Predictions of a model fitted to DFT for materials that may not exist (not calculations):

- In0.8125Ga0.1875As0.625P0.375/gallium antimonide heterostructure, pseudomorphic on In0.0625Ga0.9375As(001): ML-HSE06 + spin-orbit coupling (remark: this method failed a lab check) valence band discontinuity ΔEv (positive if higher in In0.8125Ga0.1875As0.625P0.375) -1.02 eV
- GeSn (Sn content 12.5%)/AlAsP (P content 87.5%) heterostructure, pseudomorphic on Si(110): ML-HSE06 + spin-orbit coupling (remark: this method failed a lab check) valence band discontinuity ΔEv (positive if higher in Ge0.875Sn0.125) 2.06 eV